Surrogate-model predictions

{"formula": "α-quartz SiO2", "case": "Sr on Si's site next to interstitial Li", "xc": "ML-estimated HSE06", "binding energy for E_F pinned at the valence band's top [eV]": -0.31}
{"formula": "wurtzite AlN", "sg": "P63mc", "case": "Ga on N's site next to Sc on Al's site", "xc": "estimated HSE06", "remark": "shallow levels aren't counted", "CBM-referenced depth of ε(-1/-2) [eV]": 1.09}
{"formula": "cuprite Cu2O", "case": "W atom at an interstitial site [+4]", "xc": "ML-HSE06", "diffusion barrier [eV]": 1.28}
{"formula": "orthorhombic Si2N2O", "case": "O on N's site next to Sn on Si's site", "xc": "estimated HSE06", "energy released by the reaction O_N(-1) + Sn_Si(0) → O_N–Sn_Si(-1) [eV]": 3.16}
{"formula": "zinc-blende InP", "case": "one Mn atom in place of a host In atom next to the Si_In substitutional defect", "xc": "ML-estimated HSE06", "fixed-charge binding energy (q = +1) [eV]": 0.05}
{"formula": "YF3", "case": "Ge_int(+4), orthorhombic", "xc": "surrogate r2SCAN", "migration barrier [eV]": 1.92}
{"formula": "zinc-blende BAs", "case": "Fe_B-P_B complex", "xc": "surrogate HSE06", "remark": "shallow levels aren't counted", "energy of the +1/0 transition above the valence band top [eV]": 1.38}
{"formula": "bixbyite In2O3", "sg": "Ia-3", "case": "C on O's site next to interstitial O", "xc": "ML-predicted HSE06", "remark": "shallow levels aren't counted", "energy of the +5/+4 transition below the conduction band bottom [eV]": 2.03}
{"formula": "2H-WS2", "sg": "P63/mmc", "case": "1NN complex of Be substituting for W with a single S vacancy", "xc": "ML-HSE06", "binding energy (positive if they attract) (Fermi level at the conduction band's bottom) [eV]": 0.14}
{"formula": "GeO2", "sg": "P42/mnm", "case": "0 state of substitutional C on the O sublattice diffusing with a O vacancy, rutile", "xc": "estimated HSE06", "energy barrier for diffusion (excluding formation) [eV]": 2.9}
{"formula": "zinc-blende GaAs", "case": "Cl substituting for As adjacent to the O_As substitutional defect", "xc": "surrogate HSE06", "binding energy for all-neutral constituents [eV]": 1.07}
{"formula": "HfZrO4", "sg": "Pc", "case": "Cu substituting for Zr beside Be on the Hf site, an ordered alloy", "xc": "ML-HSE06", "binding energy (positive if they attract) (Be_Hf(0) + Cu_Zr(-1) → Be_Hf–Cu_Zr(-1)) [eV]": 1.46}
{"formula": "α-Al2O3", "case": "S_O-Si_Al pair", "xc": "surrogate HSE06", "binding energy of the -3 complex [eV]": 1.15}
{"formula": "β-Ga2O3", "sg": "C2/m", "case": "complex of cadmium replacing a gallium atom and the oxygen vacancy", "xc": "ML-HSE06", "remark": "shallow levels aren't counted", "energy of the +1/-1 transition above the valence band top [eV]": 3.06}
{"formula": "4H-SiC", "case": "Ga_C-Mg_Si complex", "xc": "ML-estimated HSE06", "remark": "shallow levels aren't counted", "-2/-3 thermodynamic level (from VBM) [eV]": 3.02}
{"formula": "GaN", "sg": "P63mc", "case": "Ti atom at an interstitial site [+4], wurtzite", "xc": "estimated r2SCAN", "hopping barrier for long-range diffusion [eV]": 1.73}
{"formula": "monoclinic HfO2", "case": "single La atom replacing Hf adjacent to Li at a site normally held by Hf", "xc": "surrogate HSE06", "binding energy (positive if they attract) (Fermi level at the conduction band's bottom) [eV]": -0.22}
{"formula": "InGaZnO4", "sg": "P2/m", "case": "first-neighbour pair formed by an extra O atom between lattice sites and one Te atom in place of a host O atom, an ordered alloy", "xc": "ML-predicted HSE06", "fixed-charge binding energy (q = -2) [eV]": 0.65}
{"formula": "wurtzite ZnO", "case": "interstitial Mn next to interstitial Zn", "xc": "ML-predicted HSE06", "pair binding energy (Mn_i(0) + Zn_i(+2) + e⁻ → Mn_i–Zn_i(+1)) [eV]": 0.95}
{"formula": "monoclinic ZrO2", "sg": "P21/c", "case": "Ca on Zr's site next to Mn on Zr's site", "xc": "estimated HSE06", "defect-pair binding energy for Ca_Zr(-2) + Mn_Zr(0) → Ca_Zr–Mn_Zr(-2) [eV]": 0.28}
{"formula": "silicon", "case": "diffusing Pd interstitials in charge state +2", "xc": "ML-r2SCAN", "migration barrier [eV]": 0.63}
{"formula": "cubic Y2O3", "sg": "Ia-3", "case": "Ca_Y-C_i pair", "xc": "estimated HSE06", "remark": "shallow levels aren't counted", "ε(-1/-2) above the valence band maximum [eV]": 4.06}
{"formula": "hexagonal La2O3", "sg": "P-3m1", "case": "Be_i-Cu_i pair", "xc": "ML-predicted HSE06", "neutral binding energy [eV]": 0.39}
{"formula": "tetragonal TiSrO3", "sg": "#140", "case": "complex formed by a Sr vacancy and vanadium at an interstitial site", "xc": "estimated hybrid DFT (HSE06)", "binding energy of the complex for V_{Sr}^2- + vanadium_{i}^+ → (V_{Sr}–vanadium_{i})^- (energy cost of separating the pair) [eV]": 0.97}